Properties predicted by machine learning for real and hypothetical materials:

Calculations on Ti2In5 on Ga2AsSb(001) with ML-r²SCAN yield an interface energy E_int of 0.65 J/m^2. With ML-r²SCAN, we obtain for the NiGe/AlN(000-1) interface an interface energy E_int of 2.15 J/m^2. With ML-r²SCAN, we obtain for Ru2Si on 3C-SiC(001) an interface energy E_int of 1.61 J/m^2. With ML-r²SCAN, we obtain for the YTe/Ga2AsP(110) interface an interface energy E_int of -0.01 J/m^2. With ML-r²SCAN, we obtain for the Tl/InAlAs2(110) interface an interface energy E_int of 0.58 J/m^2. With ML-r²SCAN, we obtain for the ScGa3/GaN(0001) interface an interface energy E_int of 0.47 J/m^2. Calculations on Ti5Sn3 on GaP(110) with ML-r²SCAN yield an interface energy E_int of -0.26 J/m^2. Calculations on the La/BP(110) interface with ML-r²SCAN yield an interface energy E_int of -1.95 J/m^2. Calculations on the Mo5Si3/SiGe(110) interface with ML-r²SCAN yield an interface energy E_int of 1.49 J/m^2. Calculations on the LaIr5/O-terminated diamond(100) interface with ML-r²SCAN yield an interface energy E_int of -2.41 J/m^2. With ML-r²SCAN, we obtain for the NbIr3/AlGaSb2(110) interface an interface energy E_int of 0.88 J/m^2. Calculations on La2Sb on CdSe(0001) with ML-r²SCAN yield an interface energy E_int of -2.17 J/m^2. Calculations on the Mo2C/GaP(100) interface with ML-r²SCAN yield an interface energy E_int of 1.43 J/m^2. With ML-r²SCAN, we obtain for HfC on AlGaAs2(001) an interface energy E_int of 0.85 J/m^2. With ML-r²SCAN, we obtain for the HfN/β-Ga2O3(001) interface an interface energy E_int of -1.51 J/m^2. Calculations on Ru on diamond(001) with ML-r²SCAN yield an interface energy E_int of 4.32 J/m^2. Calculations on the Tb/AlGaAs2(001) interface with ML-r²SCAN yield an interface energy E_int of -3.09 J/m^2. Calculations on the ReO3/Si(111) interface with ML-r²SCAN yield an interface energy E_int of -3.71 J/m^2. Calculations on the Lu3Si5/GaN(000-1) interface with ML-r²SCAN yield an interface energy E_int of 0.00 J/m^2. With ML-r²SCAN, we obtain for the Mg2Y/InGaAs2(110) interface an interface energy E_int of -1.37 J/m^2. Calculations on the NbAl3/ZnO(000-1) interface with ML-r²SCAN yield an interface energy E_int of -3.30 J/m^2. With ML-r²SCAN, we obtain for the V3B2/GaN(10-10) interface an interface energy E_int of 2.10 J/m^2. With ML-r²SCAN, we obtain for the LaZn5/c-BN(001) interface an interface energy E_int of 3.58 J/m^2. With ML-r²SCAN, we obtain for the TaN/AlSb(110) interface an interface energy E_int of -0.62 J/m^2. With ML-r²SCAN, we obtain for the MoIr3/CdSe(0001) interface an interface energy E_int of 1.59 J/m^2. With ML-r²SCAN, we obtain for the Fe3Ge/GaN(0001) interface an interface energy E_int of 2.53 J/m^2. Calculations on the CrB/F-terminated diamond(100) interface with ML-r²SCAN yield an interface energy E_int of -0.86 J/m^2. Calculations on the AuCu/O-terminated diamond(100) interface with ML-r²SCAN yield an interface energy E_int of -0.76 J/m^2. With ML-r²SCAN, we obtain for the ScSi/CdTe(001) interface an interface energy E_int of -0.02 J/m^2. Calculations on Yb3Si5 on InAlP2(001) with ML-r²SCAN yield an interface energy E_int of -0.07 J/m^2. With ML-r²SCAN, we obtain for Yb on AlP(110) an interface energy E_int of -1.32 J/m^2. Calculations on YSn3 on Ge(110) with ML-r²SCAN yield an interface energy E_int of 0.25 J/m^2.